None of the values below was calculated or measured; each is a machine-learned estimate of what the named method would yield. Some random noise has been added.

What does ML-r2SCAN give for the dopant segregation energy (positive if the dopant prefers the semiconductor interior to every interface site) of an interface between Pt and Ge(111) containing an extra C atom between lattice sites (remark: an idealized interface)? about -2.0 eV.
In this work, the segregation energy (minimum dopant energy over interface sites minus its energy within the semiconductor) for an interstitial B atom at the interface of Si(111) with an overlayer of Y5Ge3 (Mn5Si3 type) (remark: an idealized interface) at the ML-r2SCAN level is -3.3 eV.
What does ML-r2SCAN give for the solute segregation energy (energy with the dopant at its preferred interface site less that with it in the semiconductor) of one Ru atom in an interstitial position at the SiGe(110) face beneath a layer of Al (remark: an idealized interface)? -3.7 eV.
For the best-site segregation energy (interface minus semiconductor interior) for Co at an interstitial site at the SiGe(001) face beneath a layer of NiSi2 (remark: an idealized interface), the ML-r2SCAN value is about -2.2 eV.
For the IrSn2/SiGe(001) heterointerface hosting substitutional Mg on the Si site (remark: an idealized interface), the segregation energy (best interface site versus semiconductor bulk, negative values favour pile-up) expected from ML-r2SCAN is -2.5 eV.
When an interface between CaGe (CrB type) and Si(001) containing a single Pt interstitial (remark: an idealized interface) is treated with ML-r2SCAN, the segregation energy (energy change on moving the dopant from inside the semiconductor to its most stable interface site) is about -1.8 eV.
Density functional theory with ML-r2SCAN puts the segregation energy (dopant energy at the best interface site minus that inside the semiconductor) for the Mn_i defect in the interfacial region of Rh2Sb/Si(110) (remark: an idealized interface) at -2.0 eV.
